Surrogate-model predictions

PbCl2 (100)/CaTe (100) by estimated r2SCAN+rVV10 → work of separation 0.44 J/m²
I-42d ZnSiAs2(110) on R-3m NaInSe2(10-14) by estimated r2SCAN+rVV10 → work of separation 0.53 J/m²
CoAl (110)/RuSb2 (010) by estimated r2SCAN+rVV10 (remark: this method failed a lab check: work of separation) → work of separation 2.04 J/m²
Pnma Ni2Ge(100) on Cmcm TiSi2(021) by estimated r2SCAN+rVV10 → work of separation 2.92 J/m²
SiO2 (110) [I-42d]/CsF (110) by estimated r2SCAN+rVV10 → work of separation 0.63 J/m²
Au (100)/ZrGe2 (010) by estimated r2SCAN+rVV10 → work of separation 2.73 J/m²
P-3m1 SrMg2N2(10-11) on I-42d CuAlTe2(110) by estimated r2SCAN+rVV10 → work of separation 0.92 J/m²
Nb3Pt (111)/fcc Co (100) by estimated r2SCAN+rVV10 → work of separation 4.07 J/m²